Estimated by a model fitted to DFT

compound  system  method  activation energy for migration [eV]
bixbyite Sc2O3  Fe_Sc–V_Sc complex with charge -1  estimated r2SCAN  2.77